Learned estimates of DFT results for materials that may not exist.

crystal	space group	case	theory	remark	result
Be4Ga4SbP3Te4	P222_1	(110)-oriented surface	ML-r2SCAN+rVV10	-	IP 5.30 eV
CuGaGe2P4	I-42m	-	ML-HSE06+D3	-	clamped-ion dielectric permittivity ε(∞) 11.4
β-lanthanum disulfide	-	Zr substituting for S	ML-r2SCAN with HSE06 band edges	further charges may be stable	(0/+1) thermodynamic transition level above the valence band edge 1.06 eV
amorphous Si96Ge4 oxide	-	-	ML-r2SCAN+rVV10	a learned potential made the glass	volumetric mass density 2.27 g/cm^3
amorphous Al0.6Ga0.4O1.5 on 4H-SiC	-	-	ML-r2SCAN with hybrid band edges	a learned potential made the glass; this method failed a lab check	electron injection barrier -0.03 eV
amorphous HfO2–SiO2 (96 mol% HfO2, 4 mol% SiO2)	-	-	ML-DFT (r2SCAN)	a learned potential made the glass	low-frequency dielectric constant 18.5
TiZn22In2Mo4Au2	P2/m	(10-1) surface	ML-DFT-PBEsol	-	work function φ 4.35 eV
HfNi2Si2 on top of Cd2SeTe(001)	-	-	ML-r2SCAN with HSE06 band edges	this method failed a lab check	n-SBH 0.11 eV
Ba4ZrO6	R-3c	-	ML-DFT (r2SCAN)	-	ε_elec from r2SCAN 4.09
Ba6AuGeBi	P-6	(11-20)-oriented surface	ML-DFT (r2SCAN)	-	surface energy 0.42 J/m2
ZrSn2O6	Pnma	-	ML-DFT (r2SCAN)	-	hole effective mass 3.8 m0
EuZn6Fe5Si	Cc	-	ML-DFT-PBEsol	-	intrinsic resistivity at 300 K 72 uOhm cm